SrIn4Fe2Te9 [Pa-3] / ML-HSE / electronic contribution to the dielectric constant 8.8
rhombohedral Li4CoIn2 [#166] / ML-r²SCAN / G-modulus 23.8 GPa
MgRuO4 [Pnc2] / ML-HSE / predicted bandgap 0.71 eV
rhombohedral WP6F18 [#148] / ML-r2SCAN+rVV10 / bulk modulus B0 12.9 GPa
LiTlHAsO3 [C2] / ML-r2SCAN+rVV10 (remark: without LO-TO splitting) / maximum zone-center phonon frequency (no LO-TO splitting) 2453 cm⁻¹
Pm-3m ScPd3(100) on Fm-3m CaTe(100) / ML-r2SCAN+rVV10 with HSE06 band edges (remark: this method failed a lab check) / Schottky barrier to the conduction band 0.76 eV
amorphous Ge0.38As0.05Te0.18S0.39 / ML-r2SCAN+D3 (remark: a learned potential made the glass) / predicted band gap excluding tail states 1.43 eV
cubic ScPtSb [#216], arsenic substituting for antimony (AsSb), defect formation energy minimized over growth conditions / ML-r2SCAN with HSE06 band edges (remark: further charges may be stable) / energy of defect formation with the Fermi level at the gap centre 0.25 eV
triclinic KRb2VCoF9 [#2] / ML-HSE / electronic contribution to the dielectric constant 2.12
Mg2CuO2(SiO3) [I4/m] / ML-r²SCAN / hole effective mass mp* 8.4 m_0
monoclinic AuSbS2 [#9], gold self-interstitial (Au_i), defect formation energy minimized over growth conditions / ML-r2SCAN with HSE06 band edges (remark: further charges may be stable) / energy of defect formation with the Fermi level at the gap centre 0.97 eV
amorphous Sc0.71Al0.29O1.5 / ML-r2SCAN+rVV10 (remark: a learned potential made the glass) / formation energy E_f -3.63 eV/atom
amorphous Si0.49Ta0.47Zr0.04O2.235 / ML-r²SCAN (remark: a learned potential made the glass) / dielectric constant κ (static) 9.1
In0.375Al0.25Ga0.375P–Si1−xGex (x = 0.96875) heterointerface, strained to Si0.75Ge0.25 (001) / ML-HSE06 + SOC (remark: this method failed a lab check) / conduction band offset (Si0.03125Ge0.96875 relative to In0.375Al0.25Ga0.375P) -0.04 eV
tetragonal NbVSiO7 [#85] / ML-r²SCAN / static dielectric constant 16.6
tetragonal Sr3Sn2O7 [#139] / ML-r²SCAN / electronic contribution to the dielectric constant 3.72